Estimated by a model fitted to DFT

P63/mcm Hf5Si3(10-11) on P-4m2 InGaP2(112) [zincblende (110)] | ML-predicted r2SCAN+rVV10 (remark: this method failed a lab check: work of separation) | work of separation: 2.36 J/m²
ZrSe3 (001) on top of Cs2ZrCl6 (110) | ML-predicted r2SCAN+rVV10 | work of separation: 0.19 J/m²
Ti4O5 (100) on top of Ta4N5 (100) | ML-predicted r2SCAN+rVV10 | work of separation: 4.39 J/m²
BaPd (010) on top of Ti2O (10-10) | ML-predicted r2SCAN+rVV10 | work of separation: 2.01 J/m²